ML-r2SCAN+rVV10 gives Vac_Al× in tetragonal Li₂LaAlS₄ (lithium lanthanum aluminum sulfide) (I-42m, tetragonal) (aluminum-rich environment) an E_form of 6.32 eV.
an ML model of a dielectric-dependent hybrid + SOC gives an AgTa₀.₂₅Nb₀.₇₅O₃/KTaO₃ heterostructure on SrTiO₃(001) (remark: this method failed a lab check) a conduction band offset (KTaO₃ relative to AgTa₀.₂₅Nb₀.₇₅O₃) of 0.51 eV.
ML-r2SCAN with HSE06 band edges predicts that Ti_Al in cubic calcium monoaluminate (CaAl₂O₄) (Fd-3m, cubic) (at the allowed chemical potentials that minimize its formation energy) (remark: further charges may be stable) has a defect formation energy E^f for a mid-gap Fermi level of -0.25 eV.
ML-DFT (r2SCAN) predicts that cubic Er-Zn-W compound Er₃ZnW (Pm-3m, cubic) has a Drude plasma frequency of 3.63 eV.
ML-HSE06 + SOC gives Hg0.5Mg0.5S0.8125Se0.1875/GaP0.125Sb0.875 on InP(001) (remark: this method failed a lab check) a conduction band offset (GaP₀.₁₂₅Sb₀.₈₇₅ relative to Hg₀.₅Mg₀.₅S₀.₈₁₂₅Se₀.₁₈₇₅) of 0.77 eV.
ML-r2SCAN with HSE06's shift gives hafnium aluminum lanthanum oxide glass (Al/(Hf+Al+La) = 0.38, La/(Hf+Al+La) = 0.21) (remark: a learned potential made the glass; this method failed a lab check) a predicted Tauc optical gap of 5.74 eV.
ML-DFT (r2SCAN) predicts that orthorhombic beryllium dihydride (BeH₂) (Ibam, orthorhombic) (300 K) has a lattice thermal conductivity κ_pure of isotopically pure material of 17.4 W/mK.
ML-hybrid DFT (HSE06) predicts that orthorhombic AcCuS₂SrTe (Cmcm, orthorhombic) has a high-frequency dielectric constant of 5.64.